Surrogate-model predictions for possibly hypothetical materials (not first-principles results).

We ran ML-r²SCAN and r²SCAN+rVV10 on Tl3As2Br9 (P-3m1) and found that its electronic part of the relative permittivity (ε_el) is 5.9. We ran ML-r²SCAN with HSE06's shift on melt-quenched amorphous Si0.55B0.34Ca0.11O1.126N0.396 (remark: a learned potential made the glass; this method failed a lab check) and found that its predicted band gap energy by the Tauc method is 5.6 eV. When Ba2CuPaO6 (Fm-3m) is calculated with ML-HSE06, the predicted bandgap is 2.6 eV. We ran ML-r²SCAN with HSE06's shift on melt-quenched amorphous (TiO2)0.788(Nb2O5)0.109(Y2O3)0.103 (remark: a learned potential made the glass; this method failed a lab check) and found that its predicted band gap energy by the Tauc method is 4.1 eV. We ran ML-r²SCAN+rVV10 on BaPbCl4 (P4/mmm) and found that its effective mass of holes is 1.6 mₑ. When PdTeBr2 (P-1) is calculated with ML-r²SCAN, the electronic part of the relative permittivity at the r²SCAN level is 11. We ran ML-r²SCAN with HSE06's shift on amorphous Mo31Si30B21Zr18 oxynitride with 50% N (remark: a learned potential made the glass; this method failed a lab check) and found that its predicted band gap energy by the Tauc method is 3.2 eV. We ran ML-r²SCAN+U on the (1 5 0) surface plane of potassium metazirconate (K2ZrO3) (Cmc21) and found that its ionization potential is 3.9 eV. When Co3Be2Si (P-3m1) is calculated with ML-r²SCAN, the shear modulus G is 155 GPa. When FeNi2Pt3Rh6 (Immm) is calculated with ML-r²SCAN, the compression modulus is 247 GPa. When melt-quenched amorphous (SiO2)0.851(La2O3)0.098(B2O3)0.052 is calculated with ML-r²SCAN (remark: a learned potential made the glass), the static relative permittivity is 6.5. When the (100) surface of Ca2Pd3O8 (C2/m) is calculated with ML-r²SCAN+rVV10, the ionization potential is 3.5 eV.